| Compound | Method | Remark | ε(0) |
|---|---|---|---|
| melt-quenched amorphous lanthanum hafnium aluminum oxide (Hf/(La+Hf+Al) = 0.38, Al/(La+Hf+Al) = 0.23) | ML-r2SCAN | a learned potential made the glass | 19.3 |
| melt-quenched amorphous Se-Ga-In-Sn (12 at.% Ga, 12 at.% In and 7 at.% Sn, balance Se) | ML-r2SCAN | a learned potential made the glass | 15.4 |
| melt-quenched amorphous In-La-S (15 at.% La and 6 at.% S, balance In) | ML-r2SCAN | a learned potential made the glass | 22.2 |
| amorphous Bi50Y29Ge12Si9 oxide | ML-r2SCAN | a learned potential made the glass | 19.4 |
| melt-quenched amorphous germanium hafnium lanthanum oxide (Hf/(Ge+Hf+La) = 0.34, La/(Ge+Hf+La) = 0.22) | ML-r2SCAN | a learned potential made the glass | 14.6 |
| melt-quenched amorphous zirconium strontium calcium oxide (Sr/(Zr+Sr+Ca) = 0.28, Ca/(Zr+Sr+Ca) = 0.19) | ML-r2SCAN | a learned potential made the glass | 17.6 |
| melt-quenched amorphous hafnium zirconium silicon oxide (Hf0.69Zr0.16Si0.15O2) | ML-r2SCAN | a learned potential made the glass | 16.9 |
| a-Si73N15C8H4 (2.353 g/cm3) | ML-r2SCAN | a learned potential made the glass | 15.6 |
| melt-quenched amorphous HfYON (29.1 at.% Hf, 9.2 at.% Y, 41.4 at.% O and 20.4 at.% N) | ML-r2SCAN | a learned potential made the glass | 22.3 |
| melt-quenched amorphous hafnium germanium strontium oxide (Hf0.77Ge0.13Sr0.1O1.9) | ML-r2SCAN | a learned potential made the glass | 16.5 |
| melt-quenched amorphous gallium zirconium silicon tin oxide (Zr/(Ga+Zr+Si+Sn) = 0.28, Si/(Ga+Zr+Si+Sn) = 0.12, Sn/(Ga+Zr+Si+Sn) = 0.07) | ML-r2SCAN | a learned potential made the glass | 13.3 |
| melt-quenched amorphous AlSiCaON (18.2 at.% Al, 15.3 at.% Si, 8.9 at.% Ca, 39.2 at.% O and 18.4 at.% N) | ML-r2SCAN | a learned potential made the glass | 9.2 |
| melt-quenched amorphous Si-Ta-H-N (27 at.% Ta, 14 at.% H and 7 at.% N, balance Si, ρ = 2.366 g/cm³) | ML-r2SCAN | a learned potential made the glass | 17.2 |
| amorphous Ge45Cu29Hf26 oxynitride with 42% N | ML-r2SCAN | a learned potential made the glass | 14.9 |
| amorphous Ti64Hf28Nb8 oxide | ML-r2SCAN | a learned potential made the glass | 26.3 |
| melt-quenched amorphous titanium barium lanthanum oxide (Ba/(Ti+Ba+La) = 0.25, La/(Ti+Ba+La) = 0.15) | ML-r2SCAN | a learned potential made the glass | 20.2 |